{"formula": "AgBaGdSeTe2", "sg": "Cmcm, #63", "case": "for T = 300 K", "xc": "ML-r2SCAN+rVV10", "isochoric volumetric heat capacity [MJ/(m³ K)]": 1.33}
{"formula": "NdP2PtRh3Zr3", "sg": "Amm2, #38", "xc": "ML-r²SCAN", "absorptive part of the interband relative permittivity at 5 eV": 10.2}
{"formula": "Mg3Se10Te2W3", "sg": "Pmc2_1, #26", "case": "H_Se defect, under the most favorable growth conditions for the defect", "xc": "ML-r2SCAN+rVV10 with HSE06 band edges", "remark": "further charges may be stable", "ΔEf(q = 0) with the Fermi energy at the VBM [eV]": 2.14}
{"formula": "BaV2ZnAu4O13", "sg": "Cm", "xc": "ML-r²SCAN", "hole effective mass including the polaron correction [mₑ]": 6.1}
{"formula": "BaBe4Ti", "sg": "P6/mmm, #191", "xc": "ML-r²SCAN", "absorptive part of the interband relative permittivity at 0.5 eV": 38.4}
{"formula": "Cs2Fe", "sg": "C2/c, #15", "xc": "ML-r²SCAN", "N(EF) [per eV per atom]": 0.70}
{"formula": "BiLi3Ni2O6", "sg": "Fddd, #70", "xc": "ML-r2SCAN+U", "frequency of the highest phonon mode [cm⁻¹]": 616}
{"formula": "GaGeP", "sg": "P3m1, #156", "case": "O_P defect, under the most favorable growth conditions for the defect", "xc": "ML-r2SCAN+rVV10 with HSE06 band edges", "remark": "further charges may be stable", "ΔEf(q = +1) with the Fermi energy at the VBM [eV]": 1.78}
{"formula": "NiBr2Pt2", "sg": "I4/mmm", "xc": "ML-r²SCAN", "longitudinal wave speed cL [km s⁻¹]": 2.65}
{"formula": "CoLa2O3", "sg": "P6_3/mmc, #194", "xc": "ML-r²SCAN", "absorptive part of the interband relative permittivity at 0.5 eV": 9.9}
{"formula": "AsBBa3O7", "sg": "P6_3mc, #186", "xc": "ML-r²SCAN", "stiffness matrix element C44 [GPa]": 24.4}
{"formula": "C12H13Br3O", "sg": "P2_1, #4", "xc": "ML-r2SCAN+rVV10", "volume [Å³ per atom]": 10.9}
{"formula": "Cs3O3SV", "sg": "P2_1/m, #11", "xc": "ML-r2SCAN shifted to the HSE06 gap", "limiting efficiency of a 0.5-micrometre-thick solar cell based on the direct absorption spectrum [%]": 0.0}
{"formula": "C5H12ClN", "sg": "P2_1/c, #14", "xc": "ML-r2SCAN+rVV10", "conduction-band effective mass along c [mₑ]": 1.09}
{"formula": "AgCaFTe", "sg": "P-1, #2", "xc": "ML-r²SCAN", "r2SCAN gap without SOC [eV]": 1.82}
{"formula": "FeH2NaO6P2", "sg": "I-42d, #122", "xc": "ML-r2SCAN+U shifted to the HSE06 gap", "direct absorption edge (α = 10 μm⁻¹) [eV]": 4.27}
{"formula": "AsKNiSe4", "sg": "P4_2/mnm, #136", "xc": "ML-r2SCAN+rVV10", "specific heat at constant volume at 298 K [kJ/(kg K)]": 0.335}
{"formula": "Li3RuO4", "sg": "P2/c", "xc": "ML-r2SCAN shifted to the HSE06 gap", "static refractive index n(0)": 2.30}
{"formula": "C10Ga6Sc2Ta6Ti9", "sg": "P3m1, #156", "xc": "ML-r²SCAN", "ρλ along the worst axis [×10⁻¹⁶ Ω m²]": 89}
{"formula": "CaInSnAs", "sg": "Pmmm", "xc": "ML-r2SCAN+rVV10", "Drude plasma energy (maximum over directions) [eV]": 6.97}
{"formula": "CsNiNp2S4", "sg": "Cmcm, #63", "xc": "ML-r²SCAN", "net magnetization [μB/atom]": 0.854}
{"formula": "Ho2Ni12P7", "sg": "P-6, #174", "xc": "ML-r²SCAN", "absorptive part of the interband relative permittivity at 0.75 eV": 52}
{"formula": "Mg6Pt6In", "sg": "Pmmn", "xc": "ML-r²SCAN", "mean ε2 over 800–2500 nm (interband only, no Drude term)": 35.1}
{"formula": "CoP2Y", "sg": "P4/nmm, #129", "xc": "ML-r²SCAN", "transverse acoustic velocity [km s⁻¹]": 3.72}
{"formula": "Mg4Nb3Sn8", "sg": "P-4m2, #115", "xc": "ML-r²SCAN", "smallest principal plasma frequency [eV]": 1.59}
{"formula": "CsHgKRb3", "sg": "C2/c, #15", "xc": "ML-r²SCAN", "density [g/cm3]": 2.55}
{"formula": "AlMg4Zn2", "sg": "R-3m, #166", "xc": "ML-r²SCAN", "reflectance (λ = 633 nm) [%]": 80.2}
{"formula": "BaTlF5", "sg": "Pmc21", "xc": "ML-r²SCAN", "cohesive energy (E_coh) [eV/atom]": 4.22}
{"formula": "Ta2Co6C", "sg": "Fm-3m", "xc": "ML-r²SCAN", "reflectance (λ = 650 nm) [%]": 56.8}
{"formula": "Ac3Sc4Te8", "sg": "C2/m", "xc": "ML-r²SCAN", "mean acoustic wave velocity [km s⁻¹]": 2.35}
{"formula": "Ba29Ge8Pt2Ru21", "sg": "P2/m, #10", "xc": "ML-r²SCAN", "reflectance (λ = 550 nm) [%]": 44.4}
{"formula": "InMg8PSe6Te6", "sg": "P-1, #2", "xc": "ML-r2SCAN+rVV10", "mean acoustic wave velocity [km s⁻¹]": 2.07}